Machine-learning estimates for real and hypothetical materials (not first-principles results):

We ran ML-r²SCAN on LaSn on amorphous HfO2 (remark: a learned potential made the glass; this method failed a lab check) and found that its WF_eff is 3.3 eV.